Estimates from a network trained on simulations (not calculations)

At the ML-r²SCAN+rVV10 level, a-Ga23Ge8Se69 (remark: a learned potential made the glass) shows a Young's modulus of 23 GPa. According to ML-r²SCAN+rVV10, the TaN (100)/MoSi2N4 monolayer contact has a unrelaxed work of separation of 0.9 J/m².